Values estimated by a neural network for known or invented materials (not calculations).

We ran ML-r2SCAN on HfPd9Zn2 [#123] and found that its imaginary part of the dielectric constant due to interband transitions at 2 eV is 26.0.
We ran ML-r2SCAN+U+rVV10 on Cs3BaCe2MnCl14 [P-1] and found that its magnetic moment is 0.247 μB/atom.